Machine-learning estimates, not calculations

Within ML-HSE06 hybrid DFT, Fe on Hf's site next to La on Hf's site in HfO2 (Pca21) is found to have a binding energy (positive if they attract) (between neutral defects) of 0.72 eV.

Te on O's site next to interstitial Cu in α-quartz SiO2 (P3221) was studied in estimated HSE06 hybrid DFT, where its binding energy (positive if they attract) (Te_O(0) + Cu_i(+1) → Te_O–Cu_i(+1)) equals 0.77 eV.

As<sub>O</sub>–Zn<sub>Al</sub> in α-alumina was studied in ML-predicted HSE06 hybrid DFT, where its binding energy (positive if they attract) (between neutral defects) equals 2.58 eV.

Fe<sub>Al</sub>–P<sub>N</sub> in w-aluminum nitride was studied in ML-estimated HSE06 hybrid DFT, where its binding energy (positive if they attract) (Fermi level at the conduction band's bottom) equals 0.47 eV.

Within estimated HSE06 hybrid DFT, Se<sub>C</sub>–V<sub>C</sub> in 4H-silicon carbide is found to have a binding energy (positive if they attract) (Se_C(0) + v_C(-1) → Se_C–v_C(-1)) of 2.53 eV.

Within ML-HSE06 hybrid DFT, As<sub>N</sub>–Cl<sub>N</sub> in wurtzite gallium nitride is found to have a binding energy (positive if they attract) (As_N(0) + Cl_N(+2) → As_N–Cl_N(+2)) of 0.03 eV.

Na<sub>i</sub>–Ni<sub>i</sub> in diamond cubic silicon (Fd-3m) was studied in estimated HSE06 hybrid DFT, where its binding energy (positive if they attract) (Na_i(+1) + Ni_i(0) → Na_i–Ni_i(+1)) equals 0.06 eV.

Within ML-HSE06 hybrid DFT, Mg<sub>Hf</sub>–V<sub>Zr</sub> in ordered Hf<sub>0.5</sub>Zr<sub>0.5</sub>O<sub>2</sub> (Pc) (an ordered alloy) is found to have a binding energy (positive if they attract) (between neutral defects) of 1.54 eV.

Fe on Ga's site next to W on Ga's site in β-Ga2O3 (C2/m) was studied in ML-estimated HSE06 hybrid DFT, where its binding energy (positive if they attract) (Fe_Ga(-1) + W_Ga(0) → Fe_Ga–W_Ga(-1)) equals 0.07 eV.